{"formula": "BaSi2O5(100)/Cd2GeAs4(001) stack", "xc": "ML-r2SCAN+rVV10", "remark": "this method failed a lab check", "W_sep [J/m²]": 0.28}
{"formula": "PbSiO4", "sg": "P-1", "case": "(110) surface", "xc": "ML-r2SCAN", "E_vac − E_VBM [eV]": 7.58}